Neural-network predictions for possibly hypothetical materials (not first-principles results).

Formula & Symmetry & System & Method & Remark & Result \\
\hline
SnSc$_2$O$_5$ & Cmcm, #63 & T = 300 K & ML-r2SCAN & - & κ$_{lat}$ without phonon-isotope scattering 13 W/m-K \\
Ru3Ti on amorphous ZrO2 with 4.5 O/nm² between them & - & - & ML-r2SCAN & a learned potential made the glass & work per unit area to separate the interface without relaxation 3.4 J/m² \\